# ML estimates for known or invented materials (not simulated directly)

We ran ML-r2SCAN+rVV10 on Ca2La12Ni4Sb17 in C2/m and found that its estimated E_gap is 0.0 eV.
When a (0001)-oriented surface of Sc2MgSe3 in P-3m1, No. 164 is calculated with ML-DFT-r2SCAN, the work function φ is 3.4 eV.
We ran ML-r2SCAN with HSE06 band edges on Os on AlGaN2(000-1) (remark: this method failed a lab check) and found that its n-type Schottky barrier height is 2.0 eV.
We ran ML-r2SCAN+rVV10 on amorphous Sc52Ta48 oxide (remark: a learned potential made the glass) and found that its formation energy E_f is -3.4 eV atom⁻¹.